A fitted model's guesses (not first-principles results)

We ran ML-r2SCAN+U+rVV10 on Na2CaMnCl6 (R3) and found that its mean electron mass is 16 electron masses. When an iridium monosilicide gate electrode on amorphous hafnium silicate, interfacial oxygen 2 nm⁻² is calculated with ML-r2SCAN meta-GGA (remark: a learned potential made the glass), the unrelaxed work of separation is 1.6 J/m². When the (210) facet of V6InSb (Pm-3) is calculated with ML-r2SCAN meta-GGA, the work function is 4.2 eV. We ran ML-r2SCAN meta-GGA on SrAuZn2Sn (Imm2) and found that its energy of formation is -0.5 eV per atom.